At the ML-r²SCAN+rVV10 with HSE06 band edges level, Ru(0001) [P6$_{3}$/mmc] deposited on BaSrTi$_{2}$O$_{6}$(100) [I4mm] [perovskite (110)] (remark: this method failed a lab check) shows a φ$_{Bn}$ of 0.15 eV. At the ML-r2SCAN level, Sr$_{2}$B$_{6}$O$_{9}$(OH)$_{4}$ (#4) shows an effective mass of a hole (m*$_{h}$) of 15.3 mₑ. According to ML-r2SCAN, gold in copper at 400 K has a free energy of grain boundary segregation of -0.34 eV. According to ML-r2SCAN, the ZnTe(001)/Zr$_{2}$Ni interface has an areal energy density of the interface of 0.08 J m⁻². According to ML-r²SCAN with HSE06 band edges, the AlN(0001)/BePd interface (remark: this method failed a lab check) has a φ$_{Bn}$ of 2.99 eV. At the ML-r2SCAN level, neutral V$_{Co}$ in MgCo$_{6}$Ga$_{5}$ (#65) (Co-rich) shows a defect formation enthalpy ΔH$_{f}$ of 0.43 eV. According to ML-r2SCAN, Ba5La4MgZn6 (Pca21) has a plasma frequency ω$_{p}$ of 1.70 eV. According to ML-HSE06, Sb$_{Ge}$ in Ag$_{2}$HgGeTe$_{2}$S$_{2}$ (#5) (remark: further charges may be stable) has an acceptor level (0/−1) above E$_{v}$ of 0.84 eV. At the ML-r²SCAN+rVV10 with HSE06 band edges level, Ge(100) [Fd$\bar{3}$m] on a MgGeAs$_{2}$(001) [I$\bar{4}$2d] substrate shows a valence band discontinuity ΔE$_{v}$ (positive if higher in the film) of 0.65 eV. At the ML-r²SCAN+rVV10 with HSE06 band edges level, BaHBr(001) [P4/nmm] on a BaAgP(10$\bar{1}$0) [P6$_{3}$/mmc] substrate shows a valence band discontinuity ΔE$_{v}$ (positive if higher in the film) of -3.10 eV. According to ML-r²SCAN+rVV10 with HSE06 band edges, Ir(100) [Fm$\bar{3}$m] deposited on BN(0001) [P6$_{3}$/mmc] (remark: this method failed a lab check) has a φ$_{Bn}$ of 3.64 eV. At the ML-r²SCAN+rVV10 with HSE06 band edges level, NbSi$_{2}$(10$\bar{1}$0) [P6$_{2}$22] deposited on CaCl$_{2}$(110) [Pnnm], lattice match 4 (remark: this method failed a lab check) shows a φ$_{Bn}$ of 2.32 eV.